Neural-network predictions for known or invented materials (not first-principles results)

formula; symmetry; case; functional; remark; result
a-Al₂O₃–TiO₂–SiO₂–P₂O₅ (22.3 mol% Al₂O₃, 42 mol% TiO₂, 30.6 mol% SiO₂, 5.1 mol% P₂O₅); -; -; ML-r2SCAN+rVV10; a learned potential made the glass; formation energy E_f -3.09 eV atom⁻¹
monoclinic AgAuO₂ (silver gold oxide); P2₁/c; nitrogen at the oxygen position; ML-HSE; further charges may be stable; E(0/-) - E_VBM 1.28 eV
orthorhombic Ba₇Zr₃SnN₁₀ (barium zirconium tin nitride); Pbcn; -; ML-r²SCAN; -; electron effective mass m* 0.79 m_e
tetragonal silver(I) perrhenate (AgReO₄); I4₁/a; -; ML-r²SCAN; -; ε_inf 4.24